Estimates from a network trained on simulations for known or invented materials

When N on S's site in LiAgGa2S4 [Pc] is calculated with ML-HSE06 hybrid DFT (remark: further charges may be stable), the transition level above valence band (0/-1) is 0.79 eV.